Surrogate-model predictions

| Formula | Theory | Remark | Result |
|---|---|---|---|
| C2/m Al2O3(100) on P4mm PbTiO3(100) | estimated r2SCAN+rVV10 | - | work of separation per unit area 1.95 J/m2 |
| R-3m B13C2(01-15) on Cmcm VB(010) | estimated r2SCAN+rVV10 | - | work of separation per unit area 4.8 J/m2 |
| cubic AgBr(100)/cubic Li2Se(110) stack | estimated r2SCAN+rVV10 | - | work of separation per unit area 0.73 J/m2 |
| monoclinic TiO(001)/cubic CoSi2(110) stack | estimated r2SCAN+rVV10 | - | work of separation per unit area 2.5 J/m2 |
| interface between TiN(001) and Al-terminated Nb2AlC(0001) | estimated r2SCAN+rVV10 | this method has passed no lab check, and failed one on pairs that react | interface separation energy 1.69 J/m2 |
| trigonal IrGe4(10-10)/orthorhombic Y3TaO7(110) stack | estimated r2SCAN+rVV10 | this method failed a lab check: work of separation | work of separation per unit area 1.6 J/m2 |
| hexagonal Sr(0001)/rhombohedral LiPb(11-20) stack | estimated r2SCAN+rVV10 | - | work of separation per unit area 1.18 J/m2 |
| tetragonal Zr5Te4(110)/trigonal Ta2C(10-10) stack | estimated r2SCAN+rVV10 | - | work of separation per unit area 2.39 J/m2 |
| tetragonal Hf3Te2(001)/corundum-type Mg4Nb2O9(0001) stack | estimated r2SCAN+rVV10 | this method failed a lab check: work of separation | work of separation per unit area 0.39 J/m2 |
| P4/mmm TaRu(101) on Pnma ZrPtGe(001) | estimated r2SCAN+rVV10 | - | work of separation per unit area 3.82 J/m2 |
| cubic Pd3Sn(100)/cubic Ca(110) stack | estimated r2SCAN+rVV10 | - | work of separation per unit area 2.89 J/m2 |
| R-3c Ga2O3(01-12) on Cmc21 HfGeTe4(010) | estimated r2SCAN+rVV10 | - | work of separation per unit area 0.29 J/m2 |
| Fm-3m NbN(100) on P-3m1 Mg3Sb2(01-11) | estimated r2SCAN+rVV10 | this method failed a lab check: work of separation | work of separation per unit area 0.76 J/m2 |
| C15 ZrW2(111)/orthorhombic Si2N2O(100) stack | estimated r2SCAN+rVV10 | this method failed a lab check: work of separation | work of separation per unit area 3.92 J/m2 |
| hexagonal PtSb(10-10)/fcc Ni(111) stack | estimated r2SCAN+rVV10 | - | work of separation per unit area 2.4 J/m2 |
| P63/mmc Mo2GaC(0001) on Pm-3m TiTc(111) | estimated r2SCAN+rVV10 | - | work of separation per unit area 5.13 J/m2 |
| B27-TiB(101)/fcc Th(111) stack | estimated r2SCAN+rVV10 | - | work of separation per unit area 3.17 J/m2 |
| F-43m ZnTe(110) on R-3m TlSbTe2(10-14) | estimated r2SCAN+rVV10 | - | work of separation per unit area 0.5 J/m2 |
| P-31c Ti6O(0001) on I4/mcm RbN3(001) | estimated r2SCAN+rVV10 | this method failed a lab check: work of separation | work of separation per unit area 2.54 J/m2 |
| interface between Cr(110) and TiAl-terminated Ti3AlN(001) | estimated r2SCAN+rVV10 | this method has passed no lab check, and failed one on pairs that react | interface separation energy 3.27 J/m2 |
| interface between Pb(111) and MoSi-terminated Mo3Si(001) | estimated r2SCAN+rVV10 | this method has passed no lab check, and failed one on pairs that react | interface separation energy 1.8 J/m2 |
| hexagonal Sr(0001)/cubic Li2Se(111) stack | estimated r2SCAN+rVV10 | this method failed a lab check: work of separation | work of separation per unit area 0.58 J/m2 |
| hexagonal Ti(10-11)/L12 CuAu3(111) stack | estimated r2SCAN+rVV10 | - | work of separation per unit area 3.94 J/m2 |
| tetragonal Hf2Si(211)/rhombohedral Pt3Te4(0001) stack | estimated r2SCAN+rVV10 | - | work of separation per unit area 1.73 J/m2 |